Learned estimates of DFT results for known or invented materials (not simulated directly).

According to ML-r2SCAN meta-GGA, SiO2/HfO2 (amorphous, oxide dipole layer with Ti/Tb = 75/25) (remark: a learned potential made the glass; this method failed a lab check; the HfO2 is largely crystalline) has a threshold shift of -0.13 V. At the ML-r2SCAN meta-GGA level, SiO2/HfO2 (amorphous, oxide dipole layer with Ge/Sr = 50/50) (remark: a learned potential made the glass; this method failed a lab check; the HfO2 is largely crystalline) shows a threshold shift of -0.63 V. According to ML-r2SCAN meta-GGA, SiO2/HfO2 (amorphous, oxide dipole layer with Dy/Ce = 75/25) (remark: a learned potential made the glass; this method failed a lab check; the HfO2 is largely crystalline) has a threshold shift of -0.44 V. At the ML-r2SCAN meta-GGA level, SiO2/HfO2 (amorphous, oxide dipole layer with Y/Ce = 75/25) (remark: a learned potential made the glass; this method failed a lab check; the HfO2 is largely crystalline) shows a threshold shift of -0.44 V. At the ML-r2SCAN meta-GGA level, SiO2/HfO2 (amorphous, oxide dipole layer with In/Na = 50/50) (remark: a learned potential made the glass; this method failed a lab check; the HfO2 is largely crystalline) shows a threshold shift of -0.98 V. According to ML-r2SCAN meta-GGA, SiO2/HfO2 (amorphous, oxide dipole layer with Tl/Al = 75/25) (remark: a learned potential made the glass; this method failed a lab check; the HfO2 is largely crystalline) has a threshold shift of -1.03 V. According to ML-r2SCAN meta-GGA, SiO2/HfO2 (amorphous, oxide dipole layer with Cs/Sr = 75/25) (remark: a learned potential made the glass; this method failed a lab check; the HfO2 is largely crystalline) has a threshold shift of -2.06 V. At the ML-r2SCAN meta-GGA level, SiO2/HfO2 (amorphous, oxide dipole layer with Gd/Pm = 75/25) (remark: a learned potential made the glass; this method failed a lab check; the HfO2 is largely crystalline) shows a threshold shift of -0.48 V. At the ML-r2SCAN meta-GGA level, SiO2/HfO2 (amorphous, oxide dipole layer with Ba/Gd = 50/50) (remark: a learned potential made the glass; this method failed a lab check; the HfO2 is largely crystalline) shows a threshold shift of -0.97 V. According to ML-r2SCAN meta-GGA, SiO2/HfO2 (amorphous, oxide dipole layer with Sm/Ta = 75/25) (remark: a learned potential made the glass; this method failed a lab check; the HfO2 is largely crystalline) has a threshold shift of -0.36 V. According to ML-r2SCAN meta-GGA, SiO2/HfO2 (amorphous, oxide dipole layer with Nd/Dy = 75/25) (remark: a learned potential made the glass; this method failed a lab check; the HfO2 is largely crystalline) has a threshold shift of -0.54 V. According to ML-r2SCAN meta-GGA, amorphous SiO2/HfO2 with an oxide layer of 50% La and 50% Lu (remark: a learned potential made the glass; this method failed a lab check; the HfO2 is largely crystalline) has a threshold shift of -0.45 V. At the ML-r2SCAN meta-GGA level, SiO2/HfO2 (amorphous, oxide dipole layer with Pa/Ti = 75/25) (remark: a learned potential made the glass; this method failed a lab check; the HfO2 is largely crystalline) shows a threshold shift of -0.18 V. At the ML-r2SCAN meta-GGA level, SiO2/HfO2 (amorphous, oxide dipole layer with Te/La = 75/25) (remark: a learned potential made the glass; this method failed a lab check; the HfO2 is largely crystalline) shows a threshold shift of -0.73 V. At the ML-r2SCAN meta-GGA level, SiO2/HfO2 (amorphous, oxide dipole layer with Mo/Tm = 50/50) (remark: a learned potential made the glass; this method failed a lab check; the HfO2 is largely crystalline) shows a threshold shift of -0.13 V. At the ML-r2SCAN meta-GGA level, amorphous SiO2/HfO2 with an oxide layer of 75% Cs and 25% Sc (remark: a learned potential made the glass; this method failed a lab check; the HfO2 is largely crystalline) shows a threshold shift of -1.75 V.